monoclinic N11Nb4ScTi5 (#12) by ML-r²SCAN → universal anisotropy index 0.153
La4P2O11 (P-1) by ML-HSE → predicted least direct gap with spin-orbit coupling 6.50 eV
monoclinic CoY8Zn2 (#12) by ML-r²SCAN → interband ε2 (0.75 eV) 42.7
PbZr3O4F6 (Fm-3m), (110) surface, from the bulk band edges by ML-r²SCAN → electron affinity 2.58 eV